Surrogate-model predictions

- Pt(001) in contact with rhenium trioxide-structured ReO₃(110): surrogate r²SCAN+rVV10 (remark: this method has passed no lab check, and failed one on pairs that react) work of separation 0.75 J m⁻²
- P-3m1 PtTe2(0001) on Fm-3m MgO(100): surrogate r²SCAN+rVV10 (remark: this method failed a lab check: work of separation) work of separation 0.35 J m⁻²
- cubic TmAu(100)/orthorhombic Ca₃VN₃(100) stack: surrogate r²SCAN+rVV10 (remark: this method failed a lab check: work of separation) work of separation 1.56 J m⁻²
- P63mc MoN(10-10) on P-3m1 MgI2(01-11): surrogate r²SCAN+rVV10 (remark: this method failed a lab check: work of separation) work of separation 0.75 J m⁻²
- Fm-3m Au(100) on Cmcm CsCuO(010): surrogate r²SCAN+rVV10 (remark: this method failed a lab check: work of separation) work of separation 0.55 J m⁻²
- cubic NaBr(100)/tetragonal LaOF(100) stack: surrogate r²SCAN+rVV10 work of separation 0.41 J m⁻²
- cubic PtAl(111)/hexagonal AuSn(0001) stack: surrogate r²SCAN+rVV10 work of separation 2.51 J m⁻²
- Ia-3 La2O3(110) on F-43m TiCoSb(110): surrogate r²SCAN+rVV10 work of separation 1.67 J m⁻²
- ZrSi2-type HfGe₂(010)/orthorhombic AlGaN₂(100) [wurtzite (11-20)] stack: surrogate r²SCAN+rVV10 (remark: this method failed a lab check: work of separation) work of separation 2.86 J m⁻²
- L12 VRh₃(100)/cubic RuAl(110) stack: surrogate r²SCAN+rVV10 work of separation 5.06 J m⁻²
- bcc Li(110)/B2 VTc(110) stack: surrogate r²SCAN+rVV10 work of separation 2.25 J m⁻²
- CsCl-type PrHg(111)/hexagonal ScB₂(101̄1) stack: surrogate r²SCAN+rVV10 work of separation 2.15 J m⁻²
- P-62m TaN(10-11) on Immm Rb2PtS2(001): surrogate r²SCAN+rVV10 (remark: this method failed a lab check: work of separation) work of separation 0.46 J m⁻²
- cubic Si(100)/scheelite-type CaZnF₄(001) stack: surrogate r²SCAN+rVV10 work of separation 1 J m⁻²
- P4/mmm TiAl(110) on Cmcm ScSi(001): surrogate r²SCAN+rVV10 work of separation 2.39 J m⁻²
- CsCl-type YbPd(110)/monoclinic MgV₂O₆(001) stack: surrogate r²SCAN+rVV10 (remark: this method failed a lab check: work of separation) work of separation 2.02 J m⁻²
- fcc Au(111)/cubic SnF₃(100) stack: surrogate r²SCAN+rVV10 (remark: this method failed a lab check: work of separation) work of separation 0.33 J m⁻²
- Pnma SrRuO3(100) on Pnma YScO3(100): surrogate r²SCAN+rVV10 (remark: this method failed a lab check: work of separation) work of separation 3.3 J m⁻²
- cubic Laves phase YNi₂(100)/cubic YMg(110) stack: surrogate r²SCAN+rVV10 work of separation 2.62 J m⁻²
- tetragonal NbPd₃(112)/WC-type ZrTe(101̄1) stack: surrogate r²SCAN+rVV10 work of separation 2.83 J m⁻²
- rhombohedral RbTbSe₂(101̄1)/orthorhombic MgGeN₂(100) stack: surrogate r²SCAN+rVV10 work of separation 0.67 J m⁻²
- hexagonal ZrB₂(112̄0)/tetragonal Ba₂HfS₄(001) stack: surrogate r²SCAN+rVV10 (remark: this method failed a lab check: work of separation) work of separation 1.26 J m⁻²
- P63/mmc Mo2GaC(10-10) on Im-3m Mo(100): surrogate r²SCAN+rVV10 work of separation 3.78 J m⁻²
- Pnnm Pd2B(010) on Fd-3m Si(100): surrogate r²SCAN+rVV10 (remark: this method failed a lab check: work of separation) work of separation 2.66 J m⁻²